These calculated values have been blurred a little, so none is exact

- Ga2O3 in C2/m, Co migration by the interstitial mechanism, β-phase, charge +1, unpaired electrons: 2: approximate DFT (r2SCAN) Em along [0 1 0] 0.31 eV
- AlN in P63mc, Fe migration by the interstitial mechanism, wurtzite, charge +2: approximate hybrid DFT (HSE06) (remark: At the highest saddle the closed shell isn't the lowest electronic state; If the spin changes on the way, to 4 unpaired electrons, the barrier in r2SCAN could be as low as 1.30 eV; In HSE06 the form with 4 unpaired electrons is 0.10 eV lower, and its own barrier is 1.11 eV; If the spin changes on the way, to 2 unpaired electrons, the barrier in r2SCAN in the smaller cell could be as low as 1.97 eV) migration barrier in the (0 0 1) plane 3.36 eV